Compound & Symmetry & Functional & Result \\
\hline
Sc3Au2Ir & P4/mmm, tetragonal & ML-r2SCAN & spectral width of the hyperbolic regime 0.000 eV \\
Ba2CuAgAs2 & P-6m2, hexagonal & ML-r2SCAN+rVV10 & hole effective mass in the ab plane 0.145 mₑ \\